All values below are estimates from a machine-learned model of what the named method would give, not calculations or measurements. Some random noise has been added.

Going by surrogate HSE06, the pairing energy for neutral pair from neutral constituents (positive means attraction) for Ga_Si-Bᵢ in zinc-blende SiGe (F4̄3m, #216, ordered alloy) should be about 1.04 eV.
As for a Sc–Pt defect pair (Scᵢ–Ptᵢ) in cubic Sc₂O₃ (Ia3̄), the binding energy (neutral pair from neutral constituents, positive means attraction) with surrogate HSE06 comes out at about 1.3 eV.
In the case of a pair made of interstitial iron and a magnesium-for-germanium substitution in zinc-blende Si0.5Ge0.5 (an ordered alloy), the binding energy (positive if they attract) (between neutral defects) from surrogate HSE06 is 1.89 eV.
The predicted segregation energy (minimum dopant energy over interface sites minus its energy within the semiconductor) for a substitutional Sb atom located at the Si(111)/CuAl (relaxed from COD 9017528) boundary (remark: an idealized interface), using surrogate r²SCAN, is -0.40 eV.
The surrogate HSE06 result for the binding energy (positive if they attract) (between neutral defects) of Al on Ge's site next to interstitial Nb in diamond-cubic Ge (Fd-3m) is 1.3 eV.
Using surrogate HSE06, we find that the interstitial detachment energy (cost of moving the added interstitial far from the cluster, all species neutral) for an extra Pt atom between lattice sites attached to a vacant site bordered by two As in substitutional positions in diamond cubic Si (Fd-3m) is 3.65 eV.
With exchange and correlation described by surrogate HSE06, the complex binding energy (neutral pair from neutral constituents, positive = bound) for a vacancy–F defect pair (Va(Al)–F(i)) in rhombohedral LaAlO3 is 1.7 eV.
For reference, the surrogate HSE06 overall cluster binding energy (all species neutral, positive when more stable than the fully separated parts) for a vacancy with one Si and three Se on neighbouring lattice sites in diamond-cubic germanium (Fd-3m, No. 227) is 6.3 eV.
Density functional theory with surrogate HSE06 puts the E$_b$ for neutral pair from neutral constituents (positive = bound) for the Al-vacancy pair (Al$_{\mathrm{i}}$–V$_{\mathrm{Si}}$) in zinc-blende SiGe (atomically ordered alloy) at 4.98 eV.
Surrogate HSE06 puts the E_b (neutral pair from neutral constituents, > 0 is attractive) for S_{i}-Ta_{i} in Ge (germanium) at about 0.9 eV.
For the relaxed separation energy per unit area for the Re(0001)/ZrO2(-111) (baddeleyite structure) interface after the addition of C at a coverage of 2/3 ML (remark: not checked against measurements), the surrogate r²SCAN value is 0.60 J/m^2.
Going by surrogate HSE06, the pair binding strength (energy by which the neutral pair lies below its separate neutral constituents) for the nearest-neighbour configuration of the Sb_S substitutional defect and a single W adatom in single-layer WS2 should be about 1.5 eV.
Checked the surrogate r²SCAN work of separation after relaxation for Cr(110) deposited over an amount of F equivalent to 0.36 ML on HfO2(-111) (baddeleyite structure) (remark: not checked against measurements) and got 1.1 J/m^2.
The short answer is that the surrogate r2SCAN+rVV10 work of separation for Be(0001) on MgF2(101) (rutile type) with 8.9 atoms/nm² of C trapped beneath the film (remark: this method failed a lab check: a work of adhesion's change between two substrates) is 1.1 J/m^2.
Turning to Ga(010) on WSi2(101) (molybdenum disilicide type) with O at 1.00 monolayer coverage between them (remark: not checked against measurements), the surrogate r²SCAN work of separation (relaxed, with the impurity staying on whichever surface gives the lower energy) amounts to 1.22 J/m^2.
Density functional theory with surrogate r²SCAN puts the dopant segregation energy (best interface site relative to the semiconductor interior, negative if the interface is preferred) for an interface between Er and Si(110) containing Mg on the Si sublattice (remark: an idealized interface) at about -4.6 eV.
For the interstitial-to-cluster binding energy for Mn at an interstitial site trapped by the SeV cluster in Si-I (remark: all defects neutral), the surrogate HSE06 value is 3.2 eV.
For Mo at an interstitial site at the Si(110) face beneath a layer of Sr5Ge3 (remark: an idealized interface), the bulk-to-interface segregation energy expected from surrogate r²SCAN is -1.9 eV.
